Estimated by a model fitted to DFT

[surrogate HSE06] m-HfO2, nearest-neighbour configuration of Nb substituting for Hf and substitutional W on the Hf site (remark: shallow levels aren't counted): transition level above valence band (+2/+1) = 3.3 eV
[surrogate r2SCAN] 3C-SiC, +2 state of interstitial Sr atoms: kinetic barrier to long-range diffusion = 2.19 eV
[ML-estimated HSE06] alpha-Al2O3 in R-3c, nickel replacing an aluminum atom next to an yttrium atom occupying an aluminum site: binding energy (positive if they attract) (between neutral defects) = 0.23 eV
[ML-predicted HSE06] diamond cubic Si, nearest-neighbor pair of a Sc atom occupying a Si site and a S atom occupying a Si site (remark: shallow levels aren't counted): ε(+1/0) − E_V = 0.92 eV
[ML-predicted HSE06] m-ZrO2, complex of copper in place of one zirconium atom and lutetium in place of one zirconium atom: pair binding energy at total charge -2 = 0.18 eV
[ML-estimated HSE06] α-GaN, Mn in place of one Ga atom paired with a Fe_i interstitial (remark: shallow levels aren't counted): +1/0 charge-state transition energy above the VBM = 1.36 eV